Machine-learning estimates, not calculations

According to ML-HSE06, interstitial Cu next to interstitial Fe in monoclinic HfO2 (P21/c) (remark: shallow levels aren't counted) has a transition level above valence band (+2/+1) of 3.27 eV. At the estimated HSE06 level, Mg on the Al sublattice immediately neighbouring one Be atom in place of a host Al atom in alpha-Al2O3 (R-3c) (remark: shallow levels aren't counted) shows a transition level above valence band (0/-1) of 1.35 eV. According to estimated HSE06, the nearest-neighbour configuration of an extra O atom between lattice sites and interstitial Be in monoclinic ZrO2 (remark: shallow levels aren't counted) has a thermodynamic charge transition level (0/-2) from the valence band of 4.82 eV.